Surrogate-model predictions

compound & functional & remark & work of separation [J/m²] \\
\hline
I41/amd Mo2N(100) on Fd-3m C(111) & ML-predicted r2SCAN+rVV10 & this method failed a lab check: work of separation & 5.15 \\
V(100) (Im$\bar{3}$m)/CdZnTe$_{2}$(100) (P$\bar{4}$m2) [zincblende (110)] & ML-predicted r2SCAN+rVV10 & this method failed a lab check: work of separation & 1.74 \\
Rh(001) in contact with RuSi(110) (caesium chloride type) & ML-predicted r2SCAN+rVV10 & this method has passed no lab check, and failed one on pairs that react & 4.52 \\
Fm-3m Tl2PtCl6(111)/P-3m1 MgI2(0001) interface & ML-predicted r2SCAN+rVV10 & - & 0.22 \\